Estimates for ideal, clean interfaces

- V(110) on AlF3(10−10) (rhombohedral trifluoride structure): surrogate r²SCAN+rVV10 (remark: this method failed a lab check: a work of adhesion's change between two substrates) work of separation (WoS) 1.41 J/m^2